Nd3As3Se2 [C2/m]
functional: ML-r2SCAN+rVV10
remark: 4f levels left out
predicted Eg: 0.00 eV

GaFeSc2CuO7 [P63mc]
functional: ML-r2SCAN+U
predicted Eg: 0.69 eV